Estimates, from a fitted model

Columns: ML-estimated thermal conductivity k [W/(cm K)]; ML-estimated Debye temperature [K]
CoS3C (#167) is 0.039, 345
Yb3Ga7Ni4O19 is 0.050, 473
Ca0.754Ba0.25Mg0.982Fe0.011Mn0.003C2O6 is 0.039, 523
TlInSe3 (#62) is 0.0057, 155
Cs2NaNbS4 is 0.0075, 160
Eu0.8Ba0.2MnO3 is 0.024, 452
Er0.02Ge0.1MgO0.03P2Si0.9 is 0.10, 430
Na2Mn3S7 is 0.021, 275
Mg6ZnO8 is 0.10, 800
Rb2KFe3F12 is 0.021, 328
MoCl6 is 0.015, 170
Y2O2(CN2) (P-3m1) is 0.066, 365
LaCo4P12 is 0.09, 615
As3Ni (#204) is 0.16, 329
Na2ZnF4 (#55) is 0.024, 393
La6MoO12 is 0.021, 380